At the ML-r²SCAN level, Sr2YPdO6 (Fm-3m, No. 225) shows an estimated band gap of 0.00 eV.